Estimates, from a fitted model

For each compound: ML-estimated index n; ML-estimated thermal conductivity [W/(m K)]; ML-estimated formation energy [eV per atom]
NaFeVHO5: 1.99, 2.99, -2.0
Fe5Lu3O12 (space group Ia-3d, #230): 2.21, 5.9, -2.6
InKSe3O8: 1.79, 1.65, -1.3
Na0.8Ag0.2IO3: 1.82, 0.81, -0.8
Sr2Fe0.43Ni0.57TeO6: 2.00, 2.68, -2.3
PrSeBr: 2.40, 0.92, -2.2
TiO1.9N0.1: 2.56, 4.08, -3.2
TlAlS2: 2.51, 1.05, -1.0
CeP0.94As0.06O4: 1.76, 3.55, -3.3